Crystal, Space group, System, Functional, Remark, Result
BaEuPCl, R3m, -, ML-HSE, -, estimated band-gap energy 0.91 eV
Zr₁₂.₉Ta₁₁.₃Ge₇.₂O₆₈.₆ glass, -, -, ML-r2SCAN with HSE06's shift, a learned potential made the glass; this method failed a lab check, estimated band gap energy by the Tauc method 4.95 eV
"germanium-arsenic-phosphorus-selenium glass (16 at.% Ge, 38 at.% As, 17 at.% P and 29 at.% Se)", -, -, ML-r2SCAN with HSE06's shift, a learned potential made the glass; this method failed a lab check, estimated band gap energy by the Tauc method 1.04 eV
fcc Al(111) deposited on tetragonal CuGaS₂(101), -, -, ML-r2SCAN+rVV10, this method failed a lab check, work of separation 1.01 J/m2
AgZnTaO4, P21/c, "Zn vacancy, in the growth that favours it most", ML-r2SCAN with HSE06 band edges, further charges may be stable, defect formation energy with E_F halfway between the VBM and CBM 0.94 eV
amorphous N2O5 on monolayer WSe2, -, -, ML-r2SCAN with hybrid band edges, a learned potential made the glass; this method failed a lab check, conduction-edge offset (N₂O₅ minus WSe₂) 0.79 eV
Na2AmIO6, P31m, I vacancy, ML-HSE, further charges may be stable, trap level E_t − E_v (+/0) 0.96 eV
TiCr₂/β-Ga₂O₃(100) Schottky contact, -, -, ML-r2SCAN with HSE06 band edges, this method failed a lab check, n-type Schottky barrier 0.21 eV
Y4Se7S, P1, Cl on Se's site, ML-r2SCAN with HSE06 band edges, further charges may be stable, trap level E_t − E_v (+/0) 0.82 eV
Ta₁₅Al₁₀.₈Si₆.₉O₆₇.₄ glass, -, -, an ML model of a learned potential, -, ρ 4.81 g cm⁻³
Si₂₇.₆Bi₆.₉O₆₅.₅ glass, -, -, ML-r2SCAN with HSE06's shift, a learned potential made the glass; this method failed a lab check, estimated band gap energy by the Tauc method 4.90 eV
K2ZrAs2, P42/mcm, -, ML-r2SCAN+rVV10, without LO-TO splitting, highest Γ-point phonon frequency 286 1/cm
Zr₃TiO₈, P-1, "calcium interstitial (Caᵢ), growth conditions giving the lowest defect formation energy", ML-r2SCAN with HSE06 band edges, further charges may be stable, defect formation energy with E_F halfway between the VBM and CBM 1.99 eV
"β-Al₀.₅In₀.₂₅Ga₁.₂₅O₃–β-(Al₀.₇₅Ga₀.₂₅)₂O₃ heterointerface, (−201) orientation, at the in-plane lattice constant of β-Al₁.₂₅In₀.₂₅Ga₀.₅O₃", -, -, an ML model of a dielectric-dependent hybrid + spin-orbit coupling, this method failed a lab check, conduction-band edge of β-Al₁.₅Ga₀.₅O₃ above that of β-Al₀.₅In₀.₂₅Ga₁.₂₅O₃ 0.97 eV
Mg₈GeHf₃O₁₆, P-4m2, -, ML-r²SCAN, -, enthalpy of formation -3.10 eV per atom
Na₇LiYTl₆Hg₂Cl₂₁, P-3m1, -, ML-r2SCAN+rVV10, -, average electron effective mass 0.88 m0
SrZr0.25Ge0.75O3/La0.5Bi0.5Sc0.5Lu0.5O3 on La0.5Bi0.5Sc0.5Lu0.5O3(001), -, -, an ML model of a dielectric-dependent hybrid + spin-orbit coupling, this method failed a lab check, conduction-band edge of La₀.₅Bi₀.₅Sc₀.₅Lu₀.₅O₃ above that of SrZr₀.₂₅Ge₀.₇₅O₃ 0.74 eV
amorphous Zr₀.₈Tb₀.₂O₁.₉ on Si₃Ge, -, -, ML-r2SCAN with hybrid band edges, a learned potential made the glass; this method failed a lab check; 4f levels left out, conduction-edge offset (Zr₀.₈Tb₀.₂O₁.₉ minus Si₃Ge) 1.50 eV
amorphous Mg0.5Si0.5O0.91N0.39 on monolayer MoS2, -, -, ML-r2SCAN with hybrid band edges, a learned potential made the glass; this method failed a lab check, conduction-edge offset (Mg₀.₅Si₀.₅O₀.₉₁N₀.₃₉ minus MoS₂) 2.70 eV
FePdPt₂O₆, Cmmm, -, ML-HSE, -, electronic part of the relative permittivity (ε_el) 7.41
"glassy iron-aluminum-tantalum (63 at.% Fe, 27 at.% Al and 10 at.% Ta)", -, -, ML-r²SCAN, a learned potential made the glass, ρ 7.61 g cm⁻³
β-Al0.75In0.25GaO3/β-Al1.25Ga0.75O3 on β-Ga2O3(010), -, -, an ML model of a dielectric-dependent hybrid + spin-orbit coupling, this method failed a lab check, conduction-band edge of β-Al₁.₂₅Ga₀.₇₅O₃ above that of β-Al₀.₇₅In₀.₂₅GaO₃ 0.77 eV
Sr2HfTcO6, Fm-3m, -, ML-HSE, -, estimated band-gap energy 2.53 eV
CaY₂ZrO₆, R3, -, ML-r2SCAN and HSE06, -, electronic part of the relative permittivity (ε_el) 3.66